Estimates for ideal, clean interfaces

{"compound": "YRh₂(111)/TiS₂(0001) junction", "method": "ML-predicted r2SCAN+rVV10", "remark": "this method failed a lab check: work of separation", "interfacial work of separation [J m⁻²]": 2.3}
{"compound": "Ag(001)/NiSi(210) interface", "method": "ML-predicted r2SCAN+rVV10", "remark": "this method has passed no lab check, and failed one on pairs that react", "interfacial work of separation [J m⁻²]": 2.2}
{"compound": "NiGe(001)/BiOBr(001) junction", "method": "ML-predicted r2SCAN+rVV10", "remark": "this method failed a lab check: work of separation", "interfacial work of separation [J m⁻²]": 0.3}
{"compound": "tetragonal GeO₂(100)/ZnF₂(100) junction", "method": "ML-predicted r2SCAN+rVV10", "interfacial work of separation [J m⁻²]": 0.3}
{"compound": "Al(100)/SrSe(100) junction", "method": "ML-predicted r2SCAN+rVV10", "remark": "this method failed a lab check: work of separation", "interfacial work of separation [J m⁻²]": 0.5}
{"compound": "PtGe(001)/AlGaAs₂(100) [zincblende (110)] junction", "method": "ML-predicted r2SCAN+rVV10", "remark": "this method failed a lab check: work of separation", "interfacial work of separation [J m⁻²]": 1.3}
{"compound": "NbAs(001)/ZrPtGe(001) junction", "method": "ML-predicted r2SCAN+rVV10", "interfacial work of separation [J m⁻²]": 4.1}
{"compound": "Fe(110)/Co₂Al₉(011) junction", "method": "ML-predicted r2SCAN+rVV10", "interfacial work of separation [J m⁻²]": 3.9}
{"compound": "α-W(110)/Ni(111) junction", "method": "ML-predicted r2SCAN+rVV10", "interfacial work of separation [J m⁻²]": 5.6}
{"compound": "Zr(0001)/HfGeO₄(001) interface", "method": "ML-predicted r2SCAN+rVV10", "remark": "this method failed a lab check: a work of adhesion's change between two substrates", "interfacial work of separation [J m⁻²]": 3.9}
{"compound": "WTe₂(001)/ThSiO₄(100) junction", "method": "ML-predicted r2SCAN+rVV10", "remark": "this method failed a lab check: work of separation", "interfacial work of separation [J m⁻²]": 0.4}
{"compound": "F-43m BN(110) on I4/mmm Ba2HfS4(110)", "method": "ML-predicted r2SCAN+rVV10", "interfacial work of separation [J m⁻²]": 0.5}
{"compound": "FePt(001)/Zr₃AlN(010) junction", "method": "ML-predicted r2SCAN+rVV10", "interfacial work of separation [J m⁻²]": 4.6}
{"compound": "TiAl(101) on CoO-ended PtCoO2(01−11) (delafossite structure)", "method": "ML-predicted r2SCAN+rVV10", "remark": "this method has passed no lab check, and failed one on pairs that react", "interfacial work of separation [J m⁻²]": 3.7}
{"compound": "CuZn(110) on CaO(001) (rock salt structure)", "method": "ML-predicted r2SCAN+rVV10", "remark": "this method failed a lab check: a work of adhesion's change between two substrates", "interfacial work of separation [J m⁻²]": 0.9}
{"compound": "SrPd₂(111)/Mo₅Si₃(110) junction", "method": "ML-predicted r2SCAN+rVV10", "interfacial work of separation [J m⁻²]": 2.5}
{"compound": "Pd(100)/Ta₂C(01-11) junction", "method": "ML-predicted r2SCAN+rVV10", "interfacial work of separation [J m⁻²]": 4.4}
{"compound": "tetragonal MoO₂(101)/PbF₂(111) junction", "method": "ML-predicted r2SCAN+rVV10", "remark": "this method failed a lab check: work of separation", "interfacial work of separation [J m⁻²]": 1.5}
{"compound": "hexagonal NbN(10-10)/Ru(10-11) junction", "method": "ML-predicted r2SCAN+rVV10", "interfacial work of separation [J m⁻²]": 3.1}
{"compound": "P41212 TeO2(110) on P-1 Bi4O7(010)", "method": "ML-predicted r2SCAN+rVV10", "interfacial work of separation [J m⁻²]": 1.3}
{"compound": "LaSe(100)/6H SiC(10-10) junction", "method": "ML-predicted r2SCAN+rVV10", "remark": "this method failed a lab check: work of separation", "interfacial work of separation [J m⁻²]": 2.5}
{"compound": "Au(110)/CuAl₂(101) junction", "method": "ML-predicted r2SCAN+rVV10", "interfacial work of separation [J m⁻²]": 2.8}
{"compound": "InAs(100)/BiCuS₂(001) junction", "method": "ML-predicted r2SCAN+rVV10", "interfacial work of separation [J m⁻²]": 0.5}
{"compound": "Fddd TiSi2(111) on P63/mmc NiSb(10-10)", "method": "ML-predicted r2SCAN+rVV10", "interfacial work of separation [J m⁻²]": 1.8}
{"compound": "Pt(111)/Si-terminated CoSi(111) interface", "method": "ML-predicted r2SCAN+rVV10", "remark": "this method has passed no lab check, and failed one on pairs that react", "interfacial work of separation [J m⁻²]": 4}
{"compound": "Cr₃C₂(001)/VNi₃(101) junction", "method": "ML-predicted r2SCAN+rVV10", "interfacial work of separation [J m⁻²]": 5.1}
{"compound": "NbRu(101)/Zr₅Te₄(100) junction", "method": "ML-predicted r2SCAN+rVV10", "interfacial work of separation [J m⁻²]": 1.8}
{"compound": "P63/mmc Ti2AlN(0001) on Im-3m K(111)", "method": "ML-predicted r2SCAN+rVV10", "interfacial work of separation [J m⁻²]": 1.1}
{"compound": "Nb₄O₅(201)/Pt₂Si₃(0001) junction", "method": "ML-predicted r2SCAN+rVV10", "interfacial work of separation [J m⁻²]": 2}
{"compound": "MgCu₂(110)/HfSi₂(010) junction", "method": "ML-predicted r2SCAN+rVV10", "interfacial work of separation [J m⁻²]": 3.4}
{"compound": "Ta₂GaC(0001)/TiTc(110) junction", "method": "ML-predicted r2SCAN+rVV10", "interfacial work of separation [J m⁻²]": 5.6}
{"compound": "Bi₃Se₄(0001)/AlP(110) junction", "method": "ML-predicted r2SCAN+rVV10", "remark": "this method failed a lab check: work of separation", "interfacial work of separation [J m⁻²]": 0.9}